Calculated results with some random noise added

crystal	case	method	result
α-Al2O3	H at an interstitial site adjacent to the H_i defect	approximate HSE06	binding energy (positive if they attract) (H_i(-1) + H_i(-1) → H_i–H_i(-2)) 0.26 eV
diamond cubic Si	substitutional Sn on the Si site adjacent to the Cu interstitial	approximate HSE06	neutral binding energy -0.38 eV
hexagonal GaN	In in place of one Ga atom paired with P on the N site	approximate HSE06	binding energy of the pair in charge state 0 0.05 eV
wurtzite AlN	Hf at a site normally held by Al and the Hf_Al substitutional defect on neighbouring sites	approximate HSE06	binding energy (positive if they attract) (Hf_Al(-1) + Hf_Al(0) → Hf_Al–Hf_Al(-1)) 2.25 eV